Estimates, from a fitted model

For each compound: ML-estimated highest phonon frequency ω_max [cm-1]; ML-estimated incompressibility [GPa]; ML-estimated volume per atom V₀ [Å³ per atom]
K2Mg2ReCl10 366 19.0 26.1
KSr2ClO6 925 59 14.96
EuSnGe 199 50.0 25.6
Ba4NaH9 1070 29.5 17.56
Ge3K2Nd2O10 835 87 14.59
K3YbGe2Se7 310 23.4 29.1
N6O2Cl4 1610 7.3 19.26
tetragonal RbGa2Ag (#123) 236 28.9 27.3
NiAl2S4 517 52 18.37
GaH12N3Br6 2714 13.6 15.34
SrZrSiO5 1011 112 13.35
In2CoO4 637 177 12.37
GeSb2 218 40.2 27.1
Sr3(AsO4)2 877 82 13.89
KAg2NiCl5 324 23.0 24.1
KO10Pb2Ta3 877 106 14.25
Rb3Mn2Br9 223 14.7 31.7
In2NiSe4 265 36.0 24.7
CaZr0.998Cr0.002O3 751 158 12.81
NaCeH2CO5 2714 59 11.15
Sr2CaCr2CuF14 631 66 13.01
K2NaGa0.96Cr0.04F6 548 48.9 14.05
Na3TeO4F 807 52 13.28
Fe2HgSe4 275 33.7 23.0
Co2O 467 163 10.38
AgBi(FSe3)2 349 29.6 23.4
Ba2Y4V2CdO14 836 102 14.50
K3Co2SbSe5 281 22.2 27.7
Tl2PdF4 480 27.5 19.14
PdNiO2 (R-3m) 644 180 10.56
As1.5Sb0.5O3 827 21.4 16.01
SrMoI4O 552 18.6 33.1